At the ML-r2SCAN meta-GGA level, Hf<sub>4</sub>MoFe<sub>5</sub> in P4/mmm shows a formation enthalpy of -0.03 eV/atom. At the ML-r²SCAN+rVV10 with HSE06 band edges level, a Mg<sub>In</sub> center in BiInSe<sub>3</sub> in R3m (remark: further charges may be stable) shows a (0/-1) defect level above the top of the valence band of 0.00 eV.